Estimated by a model fitted to DFT

Calculations on the N_i-Na_i pair in C (Fd-3m) with ML-HSE06 (remark: shallow levels aren't counted) yield a transition level above valence band (+2/+1) of 0 eV.
Calculations on substitutional In on the Hf sublattice paired with a Ta atom occupying a Hf site in ferroelectric orthorhombic HfO2 with surrogate HSE06 (remark: shallow levels aren't counted) yield a +2/+1 level, VBM-referenced of 0.33 eV.
With surrogate HSE06, we obtain for C on Zr's site next to W on Hf's site in Hf0.5Zr0.5O2 in hafnia's polar orthorhombic form, with Hf and Zr in alternate (001) planes (remark: shallow levels aren't counted) a +1/0 level, VBM-referenced of 3.67 eV.
With ML-HSE06, we obtain for a Lu_Si substitution paired with an O atom occupying a C site in 3C-SiC (remark: shallow levels aren't counted) a ε(+1/0) above the valence band maximum of 2.18 eV.
With estimated HSE06, we obtain for the V_O defect in the first coordination shell of a single C atom replacing O in HfSiO4 (I41/amd) (remark: shallow levels aren't counted) a +8/+6 thermodynamic level (from VBM) of 1.23 eV.
With surrogate HSE06, we obtain for a nearest-neighbor pair of a Si atom occupying a Zn site and a C_S substitution in sphalerite (ZnS) (remark: shallow levels aren't counted) a +1/0 charge-state transition energy above the VBM of 0.68 eV.
Calculations on a defect pair of a Si vacancy defect and the vanadium interstitial in α-quartz SiO2 (P3221) with ML-estimated HSE06 hybrid DFT (remark: shallow levels aren't counted) yield a transition level ε(0/+) measured from the VBM of 3.95 eV.
Calculations on an Al_Ge substitution next to an extra, interstitial Ni atom in diamond-cubic Ge with surrogate HSE06 (remark: shallow levels aren't counted) yield a E(0/-1) − E_VBM of 0.29 eV.